Nb3Sn/Si(110) contact, with interfacial Au by ML-DFT (r2SCAN) => interfacial energy σ 0.3 J m-2
Sn in Rh at 450 K by ML-DFT (r2SCAN) => ΔG_seg (bulk → GB) -0.6 eV